orthorhombic Ti-W-Al compound Ti6WAl5(111) surface in Cmmm by ML-r²SCAN -> work function φ 4.06 eV
TaZn2Ge4 in I4/mmm by ML-r²SCAN -> predicted energy gap 0.00 eV
triclinic BaFe2GeSe6 in P1 by ML-r2SCAN+rVV10 -> shear elastic modulus 14.4 GPa
tetragonal mercury indium gallium telluride (HgInGaTe4) in I-4 by ML-r2SCAN and r2SCAN+rVV10 -> clamped-ion dielectric permittivity ε(∞) 9.9
cubic Cs-Rb compound CsRb2(100) surface in Fd-3m by ML-r²SCAN -> surface formation energy 0.09 J/m²
monoclinic Pt-Au-Zn compound PtAu2Zn8 in C2/m by ML-r2SCAN, from the Fermi surface -> ⟨ωp⟩ 6.81 eV
monoclinic Sr2P2S6(100) surface in P21/c by ML-r²SCAN -> ionisation energy 6.05 eV
ErAu on top of In2AsP(001) by ML-r2SCAN with HSE06 band edges (remark: this method failed a lab check; 4f levels left out) -> electron barrier height -0.33 eV
YAu3Al2 in Cmmm by ML-r²SCAN -> plasma frequency ωp 5.52 eV
AlTiO3 in P-31m, N on O's site by ML-HSE (remark: further charges may be stable) -> ε(0/−) − Ev 0.91 eV
monoclinic Sr2TaC2I in P21/m by ML-r²SCAN -> hole effective mass 1.15 m_0
hexagonal Mg-Ru-Zn-Sn compound Mg3Ru2ZnSn3 in P-62m by ML-HSE -> predicted energy gap 0.00 eV